Surrogate-model predictions

Formula, Theory, Remark, W_sep [J m-2]
rutile-type RuO2(110) grown on cubic Xe(111), surrogate r²SCAN+rVV10, this method failed a lab check: work of separation, 0.29
δ-TaNi3(001) grown on tetragonal YSi2(101), surrogate r²SCAN+rVV10, -, 3.62